Rough figures, taken from calculations and perturbed at random

| Crystal | Symmetry | Case | Method | Remark | Result |
|---|---|---|---|---|---|
| HfO2 | Pca21 | Sc on Hf's site next to Zr on Hf's site | approximate HSE06 | - | binding energy at E_F = mid-gap 0.07 eV |
| zinc-blende BAs | - | As on the B site next to interstitial H | approximate HSE06 | - | binding energy of the neutral pair 1.84 eV |
| litharge-type SnO | - | N_O-N_O pair | approximate HSE06 | - | pair binding energy for a Fermi level at the valence band's top -0.08 eV |
| zircon (ZrSiO4) | - | substitutional aluminum on the silicon sublattice next to a La_Zr substitution | approximate HSE06 | - | binding energy (attraction positive) for Al_Si(0) + La_Zr(-1) → Al_Si–La_Zr(-1) -0.14 eV |
| C | Fd-3m | migration of interstitial Sb, diamond-cubic, charge +1, unpaired electrons: 2 | approximate r2SCAN | The final single points moved r2SCAN's barrier by +0.16 eV, so it depends on the k-points, or on which electronic state a run finds; If the spin changes on the way, to 0 unpaired electrons, the barrier in r2SCAN could be as low as 5.20 eV; If the spin changes on the way, to 0 unpaired electrons, the barrier in HSE06 could be as low as 5.27 eV | diffusion barrier (in all three dimensions) 6.57 eV |
| 4H-CSi | P63mc | substitutional P impurity at the Si site neighboring a substitutional vanadium impurity at the Si site | approximate DFT-HSE06 | - | pairing energy (positive = bound) for (P(Si)–vanadium(Si))^{2+} formed from P(Si)^{+} + vanadium(Si)^{+} -0.55 eV |
| wurtzite BeO | P63mc | H interstitial next to an extra H atom between lattice sites | approximate HSE06 | - | binding energy (attraction positive) for H_i(-1) + H_i(-1) → H_i–H_i(-2) -0.32 eV |
| Si2N2O | Cmc21 | C on N's site next to a vacancy of N | approximate HSE06 | C_N–v_N(+1) can rearrange into a lower defect; C_N–v_N(0) can rearrange into a lower defect; C_N–v_N can rearrange into a lower defect | transition level for +1/0 relative to the VBM 1.58 eV |
| Hf0.5Zr0.5O2 in hafnia's polar orthorhombic form, with Hf and Zr in alternate (001) planes | - | substitutional scandium on the hafnium sublattice next to a V_O vacancy | approximate HSE06 | - | binding energy (positive if they attract) (Sc_Hf(-1) + v_O(-1) → Sc_Hf–v_O(-2)) -0.74 eV |
| α-quartz SiO2 | - | C on Si's site next to Sn on Si's site | approximate HSE06 | the host may rearrange around C_Si–Sn_Si(-1); the host may rearrange around C_Si–Sn_Si(-2) | transition level above valence band (-1/-2) 5.51 eV |
| Sc2O3 | - | Co on interstitial sites [+1], bixbyite, unpaired electrons: 2 | approximate HSE06 | - | migration barrier (in all three dimensions) 1.51 eV |
| zinc-blende CdTe | F-43m | nearest-neighbour pair of Na at a site normally held by Cd and one Na atom in place of a host Cd atom | approximate HSE06 | a lower state of Na_Cd–Na_Cd(0) may be missing | binding energy for Na_Cd(-1) + Na_Cd(-1) + 2 h⁺ → Na_Cd–Na_Cd(0) 1.29 eV |
| wurtzite GaN | P63mc | complex of C on the Ga site and C on the Ga site | approximate HSE06 | - | transition level above valence band (+2/+1) 2.73 eV |
| monoclinic ZrO2 | P21/c | substitutional chlorine on the oxygen sublattice next to niobium substituting for zirconium | approximate HSE06 | - | binding energy (attraction positive) for Cl_O(0) + Nb_Zr(-1) → Cl_O–Nb_Zr(-1) 0.47 eV |
| Nb | Im-3m | gallium hopping via vacancies, bcc, on Nb's site, paired with a vacancy of Nb | approximate r2SCAN | - | migration barrier (in all three dimensions) 0.61 eV |
| zinc-blende GaAs | - | Ga-site Mg with an adjacent Ga vacancy carrying total charge -4 | approximate r2SCAN | The guest and the vacancy have formal charges of one sign, so they may repel, and be kept together only by the definition; In r2SCAN a form with the empty site further from the guest, or the host further rearranged, lies up to 0.2 eV below the lowest compact form; The r2SCAN search in 216 sites also met a path whose top is at only about 1.8 eV | hopping barrier for long-range diffusion (in all three dimensions) 1.98 eV |
| 2H-WS2 | P63/mmc | nearest-neighbour pair of one Cl atom in place of a host S atom and one Cl atom in place of a host S atom | approximate HSE06 | - | fixed-charge binding energy for Cl_S(0) + Cl_S(+1) → Cl_S–Cl_S(+1) -0.3 eV |
| CaF2 | Fm-3m | Ge migration by the interstitial mechanism, fluorite-type, charge 0 | approximate r2SCAN | - | migration barrier (in all three dimensions) 1.15 eV |
| zinc-blende ZnTe | - | nearest-neighbour configuration of an extra H atom between lattice sites and a vacancy on the Zn sublattice | approximate HSE06 | - | binding energy (positive if they attract) (Fermi level at mid-gap) 1.45 eV |
| InGaZnO4 | P2/m | Li-on-Zn substitution and Hf on the In sublattice side by side, an ordered alloy | approximate HSE06 | - | binding energy (positive if they attract) (Hf_In(+1) + Li_Zn(+1) → Hf_In–Li_Zn(+2)) 0.2 eV |
| zinc-blende GaP | - | Zn_Ga with a neighbouring V_Ga in the -4 charge state | approximate HSE06 | The guest and the vacancy have formal charges of one sign, so they may repel, and be kept together only by the definition | migration barrier (in all three dimensions) 1.66 eV |
| wurtzite AlN | - | Li-on-Al substitution as a nearest neighbour of a single Y atom replacing Al | approximate HSE06 | - | transition level above valence band (-1/-2) 2.37 eV |
| GeO2 | P42/mnm | vacancy-mediated Y diffusion, rutile, on Ge's site, paired with a vacancy of Ge, charge -5 | approximate r2SCAN | The guest and the vacancy have formal charges of one sign, so they may repel, and be kept together only by the definition | long-range migration barrier (within the (1 1 0) plane) 2.62 eV |
| bixbyite In2O3 | Ia-3 | nearest-neighbour configuration of the C_O substitutional defect and the Ti_In substitutional defect | approximate HSE06 | - | +2/+1 thermodynamic level below the CBM -0.04 eV |
| SnO2 | P42/mnm | diffusing Ni interstitials in the +2 charge state, rutile, unpaired electrons: 2 | approximate r2SCAN | By the program's test, r2SCAN's top is a crossing of two electronic states, and not a smooth saddle | migration barrier (along [0 0 1]) 1.41 eV |
| SrTiO3 | - | Al interstitial carrying total charge +3, tetragonal | approximate r2SCAN | - | hopping barrier for long-range diffusion (in all three dimensions) 0.57 eV |
| rhombohedral LaAlO3 | - | Mg on Al's site next to a vacancy of O | approximate HSE06 | - | defect-pair binding energy for Mg_Al(-1) + v_O(+1) → Mg_Al–v_O(0) 0.34 eV |
| YOF | - | Si on Y moving with a neighbouring V_Y in the -2 charge state, rhombohedral | approximate r2SCAN | - | activation energy for migration (within the (0 0 1) plane) 2.76 eV |
| germanium | - | nearest-neighbour pair of Bi substituting for Ge and Ga at a site normally held by Ge | approximate HSE06 | - | binding energy, neutral complex from neutral partners 1.22 eV |
| GaSb | F-43m | migration of interstitial W, zinc-blende, charge 0 | approximate r2SCAN | At the highest saddle the closed shell isn't the lowest electronic state; If the spin changes on the way, to 2 unpaired electrons, the barrier in r2SCAN in the smaller cell could be as low as 1.24 eV; In r2SCAN, in the smaller cell, this record's own spin lies at only 1.50 eV at the highest saddle of the path with 2 unpaired electrons; If the spin changes on the way, to 4 unpaired electrons, the barrier in HSE06 could be as low as 1.10 eV | rate-limiting migration barrier (in all three dimensions) 1.69 eV |
| cubic InP | F-43m | Se replacing a P atom paired with Sn substituting for In | approximate HSE06 | - | binding energy for E_F pinned at mid-gap -0.91 eV |
| theta-Al2O3 | C2/m | Hf on Al's site next to N on O's site | approximate HSE06 | - | +1/0 level, VBM-referenced 0.73 eV |